Neural-network predictions.

ruthenium(0001) deposited on Al-terminated aluminium diboride-type aluminum diboride (0001); ML-r2SCAN+rVV10; interfacial spacing d: 1.93 angstrom
Y3Sc8In8Co18Sn3 (space group P21/m); ML-DFT (r2SCAN); mean imaginary part of the interband dielectric function from 800 to 2500 nm: 31.6
HfAl2Rb9 intermetallic (space group P4/mmm); ML-DFT (r2SCAN); longitudinal speed of sound: 2.31 km s⁻¹
cadmium chromium oxide (CdCr2O7) (space group P-1); ML-hybrid DFT (HSE06); refractive index n: 1.79
SrMgCuSn2 (space group I-4m2); ML-DFT (r2SCAN); mean imaginary part of the interband dielectric function from 800 to 2500 nm: 11.7
Bi8K3Sb3Te16Zr6 (space group P-3m1); ML-r2SCAN+rVV10; DOS at EF with SOC: 0.238 per eV per atom
TiPdGe contact on germanium(111); ML-r2SCAN with HSE06 band edges (remark: this method failed a lab check); barrier height ΦBp: 0.09 eV
LaCr3(AlO3)4 (space group R32); ML-r2SCAN+U; estimated logarithmic volume derivative of the minimum direct bandgap: -2.65 eV